Rough figures, taken from calculations and perturbed at random

Task: estimate the approximate r2SCAN result for Mo(Co) diffusing via V(Co) in hcp Co.
Answer: activation energy for migration (in all three dimensions) 1.24 eV

Task: estimate the approximate r2SCAN result for interstitial Li diffusion in La2O3 [P-3m1] (hexagonal, charge +1) (remark: The lowest form's or the saddle's largest moves, in the smaller cell and then in HSE06, add up to over 0.8 Å, so HSE06's value is less sure).
Answer: activation energy for migration (within the (0 0 1) plane) 0.5 eV

Q: What does approximate r2SCAN give for the Ru_Ni-V_Ni pair in Ni [Fm-3m] (fcc)?
A: The kinetic barrier to long-range diffusion (in all three dimensions) is 0.94 eV.

Q: What does approximate HSE06 give for F_O with a neighbouring V_O with charge +1 in HfO2 [Pca21] (polar orthorhombic) (remark: At the highest saddle the closed shell isn't the lowest electronic state; If the spin changes on the way, to 2 unpaired electrons, the barrier in r2SCAN could be as low as 2.42 eV; If the spin changes on the way, to 2 unpaired electrons, the barrier in HSE06 could be as low as 2.57 eV; In r2SCAN, in the smaller cell, this record's own spin lies at only 1.73 eV at the highest saddle of the path with 2 unpaired electrons)?
A: The rate-limiting migration barrier (along [0 0 1]) is 2.96 eV.

Task: estimate the approximate r2SCAN result for diffusing Ti interstitials in the +2 charge state in bulk hexagonal BN (unpaired electrons: 2).
Answer: migration barrier (within the (0 0 1) plane) 0.61 eV

Task: estimate the approximate HSE06 result for the Ge_Si-V_Si pair carrying total charge 0 in Si [Fd-3m] (diamond-cubic).
Answer: migration barrier (in all three dimensions) 0.73 eV

Task: estimate the approximate HSE06 result for W_int^+4 in crystalline InGaZnO4, with Ga and Zn ordered in rows (remark: In r2SCAN a form with the displaced host atom further from the guest, or the host further rearranged, lies up to 0.8 eV below the lowest compact form).
Answer: migration barrier (along [0 1 0]) 0.95 eV

Task: estimate the approximate r2SCAN result for vacancy-assisted Ca on Sc sites (with V_Sc) with charge -4 in Sc2O3 [Ia-3] (bixbyite) (remark: The guest and the vacancy have formal charges of one sign, so they may repel, and be kept together only by the definition).
Answer: hopping barrier for long-range diffusion (in all three dimensions) 2.72 eV

Q: What does approximate HSE06 give for mobile interstitial Zr in the +4 charge state in SrTiO3 (tetragonal)?
A: The hopping barrier for long-range diffusion (in all three dimensions) is 2.8 eV.

Task: estimate the approximate r2SCAN result for B atom at an interstitial site in TiC [Fm-3m] (rock-salt).
Answer: migration barrier (in all three dimensions) 1.35 eV

Q: What does approximate r2SCAN give for Al substituting Au and migrating via a Au vacancy in fcc Au?
A: The migration barrier (in all three dimensions) is 0.71 eV.

Task: estimate the approximate r2SCAN result for P_int in the -1 charge state in wurtzite AlN.
Answer: diffusion barrier (in all three dimensions) 1.23 eV

Q: What does approximate r2SCAN give for O_int, q = 0 in zinc-blende ZnS?
A: The rate-limiting migration barrier (in all three dimensions) is 1.18 eV.

Q: What does approximate r2SCAN give for the +2 state of the C interstitial in GaP (zinc-blende)?
A: The migration barrier (in all three dimensions) is 1.49 eV.

Q: What does approximate r2SCAN give for the Ge_Zr-V_Zr pair in rock-salt ZrN?
A: The migration enthalpy (in all three dimensions) is 2.78 eV.

Q: What does approximate r2SCAN give for the +2 state of Zr(i) in Cu2O (cuprite) (remark: r2SCAN's barrier changed by -0.39 eV from the smaller supercell to the larger, so it may not be converged in the cell's size; In r2SCAN another form that isn't compact lies up to 0.2 eV below the one that the barrier counts from; The lowest form's or the saddle's largest moves, in the smaller cell and then in HSE06, add up to over 0.8 Å, so HSE06's value is less sure; At the highest saddle the closed shell isn't the lowest electronic state)?
A: The diffusion barrier (in all three dimensions) is 0.39 eV.

Task: estimate the approximate HSE06 result for F_int [-1] in Y2O3 (bixbyite).
Answer: activation energy for migration (in all three dimensions) 1.95 eV

Q: What does approximate HSE06 give for migration of interstitial F in BeO [P63mc] (wurtzite, charge +1) (remark: At the highest saddle the closed shell isn't the lowest electronic state)?
A: The migration barrier (in all three dimensions) is 3.32 eV.

Task: estimate the approximate HSE06 result for the +2 state of Si on interstitial sites in GeO2 [P42/mnm] (rutile) (remark: At the lowest form or the saddle a carrier is only weakly bound, and spreads over much of the supercell).
Answer: energy barrier for diffusion (excluding formation) (along [0 0 1]) 1.7 eV

Task: estimate the approximate r2SCAN result for In-site Ga with an adjacent In vacancy in the -3 charge state in InP [F-43m] (zinc-blende).
Answer: rate-limiting migration barrier (in all three dimensions) 2.3 eV

Task: estimate the approximate r2SCAN result for migration of interstitial H in Al2O3 [C2/m] (θ-phase, charge +1).
Answer: long-range migration barrier (along [0 1 0]) 0.63 eV

Task: estimate the approximate HSE06 result for Hf migration by the interstitial mechanism in SiO2 [P3221] (α-quartz, charge +2) (remark: The lowest form's or the saddle's largest moves, in the smaller cell and then in HSE06, add up to over 0.8 Å, so HSE06's value is less sure; At the highest saddle the closed shell isn't the lowest electronic state).
Answer: rate-limiting migration barrier (along [0 0 1]) 1.16 eV